# Neural-network predictions for real and hypothetical materials

With ML-DFT-HSE06, we obtain for hexagonal As2 Si3(0001) [P63/mmc, No. 194] (from the bulk band edges) an E_vac − E_VBM of 5.2 eV.
Calculations on rhombohedral La3 O6 Sc1(10-11) [R-3, No. 148] (from the bulk band edges) with ML-DFT-HSE06 yield an E_vac − E_VBM of 5.3 eV.
Calculations on the (0001) surface of Ba2PF [R-3m] (from the bulk band edges) with ML-DFT-HSE06 yield an E_vac − E_VBM of 3.1 eV.
With ML-DFT-HSE06, we obtain for rhombohedral As1 La1 Sr1 Te1(11-20) [R3m, No. 160] (from the bulk band edges) an E_vac − E_VBM of 4.4 eV.
Calculations on tetragonal Ga7 In1 Se20(100) [I-4m2, No. 119] (from the bulk band edges) with ML-DFT-HSE06 yield an E_vac − E_VBM of 6.1 eV.
Calculations on tetragonal Cu1 Li2 Te4 V1(100) [P-42m, No. 111] (from the bulk band edges) with ML-r2SCAN+rVV10 yield an E_vac − E_VBM of 4.3 eV.
With ML-DFT-HSE06, we obtain for cubic Cs1 F3 Hg1(210) [Pm-3m, No. 221] (from the bulk band edges) an E_vac − E_VBM of 6.5 eV.
With ML-DFT-r2SCAN, we obtain for orthorhombic O2 Ti1(010) [Pbca, No. 61] (from the bulk band edges) an E_vac − E_VBM of 8.0 eV.